Surrogate-model predictions for real and hypothetical materials:

With ML-r2SCAN, we obtain for a dilute solid solution of palladium in Ag (space group Fm3̄m, no. 225) a heat of solution from its element of -0.22 eV.